Output of a DFT surrogate for materials that may not exist (not simulated directly).

tetragonal BaHgPd₂F₁₂ in #83; ML-r²SCAN; formation energy: -2.05 eV per atom
InSeS in P21/c, Pt on In's site; ML-r²SCAN+rVV10 with HSE06 band edges (remark: further charges may be stable); transition level above valence band (+1/0): 0.56 eV
triclinic Sr₃Al₃N₅ in #2, 300 K; ML-r²SCAN; isotopically pure lattice thermal conductivity: 5.5 W/(m K)
In₀.₇₅Al₀.₁₈₇₅Ga₀.₀₆₂₅As₀.₉₃₇₅Sb₀.₀₆₂₅/InSb₀.₃₁₂₅As₀.₆₈₇₅ interface, strained to InP (001); ML-HSE06 + spin-orbit coupling (remark: this method failed a lab check); hole barrier from the first layer into the second: -0.49 eV